A fitted model's guesses (not first-principles results)

We ran ML-r²SCAN with HSE06's shift on SiTaLiOx glass (Si:Ta:Li = 75:16:9) (remark: a learned potential made the glass; this method failed a lab check) and found that its predicted Tauc gap is 5.43 eV.
When hexagonal As1 Ba1 Ga1 P11 Tl1 [No. 176] is calculated with ML-HSE06+D3, the predicted band-gap energy is 1.26 eV.
When trigonal Mg18 Ni5 O36 Re3 S3 [No. 164] is calculated with ML-r²SCAN+U, the electron band mass is 7.3 m_e.
We ran ML-r²SCAN with hybrid band edges on the 1L-MoS2/amorphous La0.6Hf0.4O1.7 interface (remark: a learned potential made the glass; this method failed a lab check) and found that its conduction-edge offset (La0.6Hf0.4O1.7 relative to MoS2) is 3.55 eV.
We ran ML-r²SCAN+rVV10 on hexagonal Yb3Si5(10-11)/tetragonal LuVO4(110) (remark: this method failed a lab check) and found that its separation work is 1.35 J/m^2.
We ran ML-r2SCAN on monoclinic Al4 Ca2 Ga1 Ir3 [No. 12] and found that its bare plasma frequency ω_pl is 4.06 eV.
We ran ML-r2SCAN on a neutral lanthanum vacancy defect in orthorhombic F11 Hf2 La1 [No. 72] (in the lanthanum-rich limit) and found that its energy of formation is 16.49 eV.
We ran ML-r²SCAN+rVV10 with HSE06 band edges on trigonal Sb2Te(0001) on tetragonal CaHBr(001) (remark: this method failed a lab check) and found that its n-type SBH is 1.91 eV.
We ran ML-r2SCAN on orthorhombic Au5 Cu1 Mg2 Rh7 Sn3 [No. 26] and found that its bare plasma frequency ω_pl is 3.47 eV.
When rhombohedral Mo2 Nb1 O11 Sc1 Tc1 [No. 146] is calculated with ML-r²SCAN+U, the effective hole mass is 5.8 m_e.
When triclinic Ag1 S15 Sc6 Sn4 Y1 [No. 2] is calculated with ML-HSE06, the optical permittivity ε_opt is 8.0.
When orthorhombic B2 K3 O6 Y1 [No. 58] is calculated with ML-r²SCAN+rVV10, the bulk modulus B_0 is 64 GPa.
When BaW2O6(TeO3) [Pnma] is calculated with ML-PBEsol+U, the static ε_r is 21.1.
We ran ML-HSE06 + SOC on Zn0.6875Mg0.3125S0.625Te0.375/GaAs, strained to Zn0.6875Cd0.3125Se (001) (remark: this method failed a lab check) and found that its barrier height for electrons going from Zn0.6875Mg0.3125S0.625Te0.375 to GaAs is -0.47 eV.
When a cubic AlP(110)/rhombohedral CaCO3(10-11) stack is calculated with ML-r²SCAN+rVV10 with HSE06 band edges, the barrier height for holes going from AlP to CaCO3 is 2.88 eV.
We ran ML-r²SCAN+rVV10 on In–Ag–Te–Se glass (20 at.% In, 15 at.% Ag, 46 at.% Te and 19 at.% Se) (remark: a learned potential made the glass) and found that its ΔE_f is -0.19 eV per atom.
When Sn2TaMoO6 [Fm-3m] is calculated with ML-r²SCAN+U and HSE06, the optical permittivity ε_opt is 6.80.
We ran ML-r²SCAN+rVV10 on monoclinic ordered BeBr1.5Cl0.5 [No. 8] and found that its formation energy per atom is -1.29 eV per atom.
We ran ML-r²SCAN+rVV10 on HfNbAlSiOx glass (Hf:Nb:Al:Si = 50:23:21:6) (remark: a learned potential made the glass) and found that its ΔE_f is -3.36 eV per atom.
When a Na(110) coating on MgO(110) is calculated with ML-r²SCAN+rVV10 with HSE06 band edges, the n-type SBH is 2.39 eV.
When the triclinic C8H7TbS9(011) surface [No. 2] is calculated with ML-r²SCAN+rVV10, the surface energy is 0.18 J/m^2.
We ran ML-r2SCAN on a crystalline Zr3NbN4/amorphous HfSiO4 gate stack, interfacial oxygen 4.5 nm⁻² (remark: a learned potential made the glass) and found that its unrelaxed work of separation is 3.40 J/m^2.
When rhombohedral NiS(02-21)/monoclinic Ca3WO6(001), fit 4 is calculated with ML-r²SCAN+rVV10 (remark: this method failed a lab check), the separation work is 1.16 J/m^2.
When a trigonal GeO2(10-11)/tetragonal SrTiN2(001) stack is calculated with ML-r²SCAN+rVV10 with HSE06 band edges, the barrier height for holes going from GeO2 to SrTiN2 is -3.37 eV.
We ran ML-r²SCAN+rVV10 on cubic Ag1 Sc5 Te8 [No. 216] and found that its bulk modulus B_0 is 51.0 GPa.
We ran ML-r²SCAN with HSE06's shift on AlMgOx glass (Al:Mg = 84:16) (remark: a learned potential made the glass; this method failed a lab check) and found that its predicted Tauc gap is 5.29 eV.
We ran ML-r2SCAN on monoclinic Mo3 Nb1 Ta4 V4 [No. 10] and found that its elastic shear modulus is 59 GPa.
We ran ML-r²SCAN+U on rhombohedral Ba1 Fe1 O12 P3 Ti1 [No. 161] and found that its bulk modulus B_0 is 114 GPa.
When the Cu(Te) alloy at 900 K is calculated with ML-r2SCAN, the segregation free energy at grain boundaries (ΔF_seg) is -0.91 eV.
We ran ML-r2SCAN on a Hf3Bi/amorphous ZrO2 gate stack, interfacial oxygen 7 nm⁻² (remark: a learned potential made the glass; this method failed a lab check) and found that its effective gate work function φ_m,eff is 3.58 eV.
When monoclinic Al2 Co1 F8 [No. 15] is calculated with ML-r²SCAN+U+rVV10, the effective hole mass is 35 m_e.
When an ErS contact on Cd2SeTe(001) is calculated with ML-r²SCAN with HSE06 band edges (remark: this method failed a lab check; 4f levels left out), the n-type SBH is -0.09 eV.